Machine-learning estimates for known or invented materials (not first-principles results).

| Formula | Symmetry | System | Method | Remark | Result |
|---|---|---|---|---|---|
| phase III KNO₃ (112̄0)/tetragonal Ba₂OTe (001) heterostructure | - | - | ML-r2SCAN+rVV10 with HSE06 band edges | - | valence band step from Ba₂OTe to KNO₃ -3.5 eV |
| diarsenic pentaselenide (As₂Se₅) | P2₁/c, No. 14 | (102̄)-oriented surface | ML-r2SCAN+rVV10 | - | E_vac − E_VBM 5.6 eV |
| interface between OsBa and a-ZrO₂ | - | - | ML-r²SCAN | a learned potential made the glass; this method failed a lab check | eWF 3.6 eV |
| Mg30SnSe32 | Pm-3m | (110) surface | ML-r2SCAN+rVV10 | - | E_vac − E_VBM 5.3 eV |
| Se₀.₆₄Te₀.₂₇Si₀.₀₉ glass | - | - | ML-r2SCAN with HSE06's shift | a learned potential made the glass; this method failed a lab check | predicted Eg (Tauc) 1.0 eV |
| NbRuSb | F4̄3m, No. 216 | tellurium dopant on an antimony site | ML-HSE06 | further charges may be stable | ε(+/0) − Ev 1.0 eV |
| ZrTa₁₁Ga₄AsOs | Cm, No. 8 | - | ML-r²SCAN | - | plasma energy ħω_p 2.7 eV |
| interface between crystalline MoN and a-HfSiO₄ | - | - | ML-r²SCAN | a learned potential made the glass; this method failed a lab check | eWF 4.4 eV |
| CaHfGeO5 | C2/c | (110) surface | ML-r²SCAN | - | E_vac − E_VBM 6.7 eV |
| InGa₂N₃ | Cc, No. 9 | absolute temperature 300 K | ML-r²SCAN | - | monoisotopic lattice thermal conductivity 69 W/m-K |
| ErLa4Sc | Ia-3 | - | ML-r²SCAN | - | plasma energy ħω_p 2.6 eV |
| rhombohedral Ba₂PCl (101̄4) deposited on cubic Ge (100) | - | - | ML-r2SCAN+rVV10 | this method failed a lab check | W_sep 1.1 J/m^2 |
| Cu₂HfO₅ | P1, No. 1 | - | ML-r²SCAN | - | high-frequency dielectric constant 11 |
| hexagonal Ta₄AlC₃ (0001) contact to triclinic In₄Sn₃O₁₂ (001) | - | - | ML-r2SCAN+rVV10 with HSE06 band edges | this method failed a lab check | ΦBn -0.6 eV |
| YPb₃ on a Si (111) substrate | - | - | ML-r²SCAN | - | specific interface energy γi 0.3 J/m^2 |
| Hf3Mg5Cu4Si5 | C2 | - | ML-r²SCAN | - | formation energy from the elements -0.3 eV atom⁻¹ |
| ScAl₃N₄ | Cm, No. 8 | oxygen dopant on a nitrogen site | ML-r2SCAN with HSE06 band edges | further charges may be stable | ε(0/−) − Ev 4.6 eV |
| Pb (111) deposited on BiOCl (001) | - | - | ML-r2SCAN+rVV10 with HSE06 band edges | - | ΦBn -0.1 eV |
| Ni₀.₆₁Al₀.₂₃B₀.₁₆ glass | - | - | ML-r²SCAN | a learned potential made the glass | ΔE_form -0.3 eV atom⁻¹ |
| BaGa3 | P6222 | - | ML-PBEsol + spin-orbit coupling | - | room-temperature resistivity 77 uOhm cm |
| La₀.₄₁Zn₀.₃₁Hf₀.₂₈O₁.₄₈ glass | - | - | ML-r²SCAN | a learned potential made the glass | total dielectric constant (electronic + ionic) 21 |
| chalcopyrite GaAlN₂ | - | vanadium dopant on a gallium site | ML-r2SCAN with HSE06 band edges | further charges may be stable | ε(0/−) − Ev 4.2 eV |
| NaTaO3/Ba0.5Ca0.5SnO3 on Ca0.5Pb0.5Zr0.5Ge0.5O3(001) | - | - | an ML model of a dielectric-dependent hybrid + spin-orbit coupling | this method failed a lab check | valence band step from Ba₀.₅Ca₀.₅SnO₃ to NaTaO₃ 0.5 eV |
| Al (111) deposited on α-cristobalite-structured SiO₂ (111) | - | - | ML-r2SCAN+rVV10 with HSE06 band edges | - | ΦBn 4.1 eV |